Estimated by a model fitted to DFT

1. wurtzite OZn [P6<sub>3</sub>mc], diffusion of interstitial B, q=-1: surrogate r²SCAN migration barrier 1.35 eV